Values estimated by a neural network.

Te8Bi2Sb (space group P1, #1) by ML-r2SCAN meta-GGA → ω_p 3.10 eV
W2Mo5Re4V (space group Cccm, #66) by ML-r2SCAN meta-GGA → ω_p 5.96 eV